This document contains no calculations or measurements, only machine-learned estimates of what each named method would give. Some random noise has been added.

The table lists the surrogate HSE06 complex binding energy for neutral pair from neutral constituents (isolated defects minus complex) for Br on Si's site next to interstitial N in zinc-blende SiGe (F-43m, an ordered alloy) as 1.6 eV.
The predicted neutral-interstitial binding energy for a single Zn2V defect in diamond cubic Si (Fd-3m) with one Cl atom in an interstitial position attached, using surrogate HSE06, is 5.3 eV.
When Al at an interstitial site added to a vacancy decorated with one Zn on adjacent substitutional sites in diamond cubic Si (Fd-3m) is treated with surrogate HSE06, the neutral-interstitial binding energy is 4.88 eV.
The predicted binding energy of the complex (> 0 is attractive) for neutral defects for the Sc-Zn pair (Sc_i–Zn_i) in silicon-I, using surrogate HSE06, is 1.1 eV.
For a Ca atom occupying a Ge lattice site paired with C at an interstitial site in zinc-blende Si0.5Ge0.5 (an ordered alloy), the binding energy (positive if they attract) (between neutral defects) at the surrogate HSE06 level of theory is 1.80 eV.
Modelling Mn substituting for Si adjacent to Re substituting for Si in zinc-blende Si0.5Ge0.5 (an ordered alloy) with surrogate HSE06, one finds that the binding energy for neutral defects (positive = bound) is 0.7 eV.
The predicted binding energy (positive if they attract) (between neutral defects) for the Ta_i-Au_Si associate in zinc-blende SiGe (#216, ordered mixed crystal), using surrogate HSE06, is 1.84 eV.
Going by surrogate HSE06, the binding energy of the complex (neutral pair from neutral constituents, energy released on pairing) for a substitutional gallium impurity next to a substitutional cobalt impurity in Si-I should be 0.3 eV.
If you need the binding energy (positive if they attract) (between neutral defects) for the In_{Si}–Nb_{i} complex in zincblende Si0.5Ge0.5 (ordered alloy), surrogate HSE06 gives 1.1 eV.
We report the surrogate HSE06 complex binding energy (> 0 is attractive) for neutral defects for a pair made of a Zr substitutional and a Zr substitutional (ZrSi–ZrSi) in diamond cubic Si (#227) as 2.3 eV.
Within surrogate HSE06, the binding energy (positive if they attract) (between neutral defects) for a vacancy of Si next to Mg on Si's site in zinc-blende SiGe (F-43m, an ordered alloy) comes to 1.97 eV.
If you need the pairing energy for neutral defects (isolated defects minus complex) for an interstitial silver atom adjacent to an interstitial vanadium atom in α-germanium, surrogate HSE06 gives about 0.8 eV.
For reference, the surrogate HSE06 binding energy (positive if they attract) (between neutral defects) for the W_Ge–Br_Si complex in zinc blende Si0.5Ge0.5 (compositionally ordered alloy) is 1.7 eV.
